Machine-learning estimates, not calculations

a LiPb(10-11) (R-3m)/Fe2O3(0001) (R-3c) junction was studied in ML-estimated r2SCAN+rVV10 (remark: this method failed a lab check: work of separation), where its ideal work of separation (W_sep) equals 2.5 J m⁻².

a Ru5Si3(010) (Pbam)/La2O2S(01-11) (P-3m1) junction was studied in ML-estimated r2SCAN+rVV10 (remark: this method failed a lab check: work of separation), where its ideal work of separation (W_sep) equals 1.3 J m⁻².